Surrogate-model predictions

When R3m RbIO3(11-20) on C2/m Ga2O3(100) is calculated with estimated r2SCAN+rVV10, the interfacial work of separation is 0.5 J m⁻².

When AgGaS₂ (101) [I-42d] with a BaNb₄O₆ (001) [P4/mmm] overlayer is calculated with estimated r2SCAN+rVV10 (remark: this method failed a lab check: work of separation), the interfacial work of separation is 0.9 J m⁻².

We ran estimated r2SCAN+rVV10 on LaSeF (0001) [P6₃/mmc] with a Bi₂Se₃ (0001) [R-3m] overlayer and found that its interfacial work of separation is 0.3 J m⁻².

When KZnF₃ (110) [Pm-3m] with a NbO (100) [Pm-3m] overlayer is calculated with estimated r2SCAN+rVV10 (remark: this method failed a lab check: work of separation), the interfacial work of separation is 1.4 J m⁻².

When Fm-3m NbN(100) on P6/mmm YB2(10-11) is calculated with estimated r2SCAN+rVV10, the interfacial work of separation is 2.3 J m⁻².

We ran estimated r2SCAN+rVV10 on SrMg₂Bi₂ (10-11) [P-3m1] with a NiAs (10-10) [P6₃/mmc] overlayer (remark: this method failed a lab check: work of separation) and found that its interfacial work of separation is 0.8 J m⁻².

We ran estimated r2SCAN+rVV10 on LaCrO₃ (001) [Pnma] with a SiC (110) [F-43m] overlayer and found that its interfacial work of separation is 3.7 J m⁻².

We ran estimated r2SCAN+rVV10 on Ca₂AsI (10-14) [R-3m] with a Ta₅B₆ (010) [Cmmm] overlayer (remark: this method failed a lab check: work of separation) and found that its interfacial work of separation is 1.4 J m⁻².

When NaRhO₂ (10-14) [R-3m] with a SrS₂ (001) [I4/mcm] overlayer is calculated with estimated r2SCAN+rVV10, the interfacial work of separation is 1 J m⁻².

We ran estimated r2SCAN+rVV10 on SrNb₄O₆ (001) [P4/mmm] with a Pt₂Ge₃ (100) [Pnma] overlayer and found that its interfacial work of separation is 1.5 J m⁻².

When NbPd₃ (001) [I4/mmm] with a Ta₂C (01-11) [P-3m1] overlayer is calculated with estimated r2SCAN+rVV10, the interfacial work of separation is 4.6 J m⁻².

When P63/mmc Hf2S(10-12) on Immm Ti3B4(001) is calculated with estimated r2SCAN+rVV10, the interfacial work of separation is 3 J m⁻².

We ran estimated r2SCAN+rVV10 on GeSb₂Te₄ (0001) [R-3m] with a HoRh (111) [Pm-3m] overlayer (remark: this method failed a lab check: work of separation) and found that its interfacial work of separation is 2 J m⁻².

When Fm-3m Cs2GeF6(111) on P63/m Ba4Ta2O9(0001) is calculated with estimated r2SCAN+rVV10, the interfacial work of separation is 0.4 J m⁻².

We ran estimated r2SCAN+rVV10 on CuMnAs (001) [P4/nmm] with a Cu₆Sn₅ (001) [C2/c] overlayer and found that its interfacial work of separation is 2.6 J m⁻².

We ran estimated r2SCAN+rVV10 on BiVO₄ (11-1) [C2/c] with a CuInS₂ (110) [I-42d] overlayer and found that its interfacial work of separation is 0.5 J m⁻².

When InPS₄ (100) [I-4] with a LiPd (10-10) [P-6m2] overlayer is calculated with estimated r2SCAN+rVV10 (remark: this method failed a lab check: work of separation), the interfacial work of separation is 1.5 J m⁻².

When Ta₂N (11-2-1) [P-31m] with a Pd₂Si (11-21) [P-62m] overlayer is calculated with estimated r2SCAN+rVV10, the interfacial work of separation is 3.6 J m⁻².

When ZnIn₂Te₄ (100) [I-4] with a Pt₂Si (100) [I4/mmm] overlayer is calculated with estimated r2SCAN+rVV10 (remark: this method failed a lab check: work of separation), the interfacial work of separation is 1.2 J m⁻².

We ran estimated r2SCAN+rVV10 on MgSe₂ (100) [Pa-3] with a PbCl₂ (100) [Pnma] overlayer and found that its interfacial work of separation is 0.5 J m⁻².

When LaMg₂ (111) [Fd-3m] with a HoTl (111) [Pm-3m] overlayer is calculated with estimated r2SCAN+rVV10, the interfacial work of separation is 1.9 J m⁻².

We ran estimated r2SCAN+rVV10 on Ti₃O (0001) [P-31c] with a Co (100) [Fm-3m] overlayer and found that its interfacial work of separation is 5.3 J m⁻².

We ran estimated r2SCAN+rVV10 on Nb₃Au (100) [Pm-3n] with a LaCuO₃ (10-14) [R-3c] overlayer and found that its interfacial work of separation is 4.8 J m⁻².

When Fm-3m PbSe(100) on P4/nmm BiOBr(001) is calculated with estimated r2SCAN+rVV10, the interfacial work of separation is 0.3 J m⁻².